Estimated by a model fitted to DFT

Compound & Case & Method & Remark & Transition level above valence band (0/-1) [eV] \\
\hline
corundum (Al$_{2}$O$_{3}$) & Zn-for-Al substitution neighboring a Be-for-Al substitution (Zn$_{Al}$–Be$_{Al}$) & ML-predicted hybrid DFT (HSE06) & shallow levels aren't counted & 1.31 \\